Os (0001) coating on Ta2O5 (111) (B-type pentoxide type)
functional: ML-r2SCAN+rVV10 with HSE06 band edges
φ_Bn: 1.37 eV

β-Al1.25In0.25Ga0.5O3/β-Al1.5In0.25Ga0.25O3 heterojunction, (001) orientation, at the in-plane lattice constant of β-Al1.25In0.5Ga0.25O3
functional: an ML model of a dielectric-dependent hybrid + spin-orbit coupling
remark: this method failed a lab check
E_c(β-Al1.5In0.25Ga0.25O3) - E_c(β-Al1.25In0.25Ga0.5O3): 0.21 eV

amorphous Si46Ta44Sc10 oxide
functional: ML-r²SCAN
remark: a learned potential made the glass
energy of formation: -2.99 eV/atom

amorphous Sn48Mg10Te42
functional: ML-r2SCAN+rVV10
remark: a learned potential made the glass
formation energy E_f: -0.16 eV/atom

Sb (0001)/1L-Sb2Te3 junction
functional: ML-r2SCAN+rVV10
unrelaxed work of adhesion: 0.32 J/m^2

monoclinic Ba2Bi2Li15O6S15Ta3 in Pc
functional: ML-HSE06
optical permittivity ε_opt: 4.40

LaAg5 in P6/mmm, Ag and La on each other's sites, charge: 0
functional: ML-r²SCAN
site-exchange energy for two neighboring atoms: 1.96 eV

a-B0.7Si0.3N1.1 deposited on 4H-SiC
functional: ML-r2SCAN with hybrid band edges
remark: a learned potential made the glass; this method failed a lab check
conduction band offset (B0.7Si0.3N1.1 relative to 4H-SiC): 1.98 eV